Estimated by a model fitted to DFT

Compound, Method, Remark, Ideal work of separation [J m-2]
I4/mmm Ca2ZnN2 (001) on an Aem2 Bi2TeO5 (100) substrate, surrogate r²SCAN+rVV10, -, 0.7
Cmcm ScGe(001) on Fm-3m TbAs(100), surrogate r²SCAN+rVV10, -, 1.2
Pm-3m MgAg(110) on I4/mmm Mn2Au(001), surrogate r²SCAN+rVV10, -, 2.1
Fm-3m CoSi2 (111) on a P-3m1 TiSe2 (0001) substrate, surrogate r²SCAN+rVV10, -, 0.5
KMgF3 (110) with a V (110) overlayer, surrogate r²SCAN+rVV10, this method failed a lab check: a work of adhesion's change between two substrates, 0.8
R32 Ni3S2(10-11) on I4/mcm W2B(001), surrogate r²SCAN+rVV10, -, 3.9
Fm-3m Cu (111) on a Pm-3m HoTl (100) substrate, surrogate r²SCAN+rVV10, -, 2.8
I4/mcm V5Si3(110) on P63/mmc Nb2GaC(10-10), surrogate r²SCAN+rVV10, -, 2.9